Ir2SnAsTe4 (I-42m), (102) surface by an ML model of the study of adsorption in HSE06+D4 (starting from r2SCAN's structures) -> HSE06+D4 adsorption energy of fluorine -0.11 eV
FeAuGa (P6<sub>3</sub>/mmc), (21-30) facet by ML-r2SCAN -> electron work function 4.68 eV